Task: estimate the ML-r²SCAN result for rhombohedral IrPt3Al4 [No. 146].
Answer: mean atomic volume 14 Å³/atom